Approximate values from a learned model for real and hypothetical materials (not first-principles results).

Calculations on strontium calcium rhodium oxide (SrCa₂RhO₅) (Immm, #71) with ML-DFT-r2SCAN yield a shear modulus of 68 GPa. Calculations on silver cobalt titanium sulfide (AgCoTiS₄) (I4̄, #82) with ML-DFT-r2SCAN yield a predicted band gap of 0.49 eV. Calculations on Cs₂ZrIBrCl₄ (P1̄, #2) with ML-r2SCAN+U+rVV10 yield an energy of formation of -2.07 eV per atom. Calculations on Pu5Th5As2Se8 (Cm) with ML-DFT-r2SCAN yield a predicted band gap of 0.00 eV.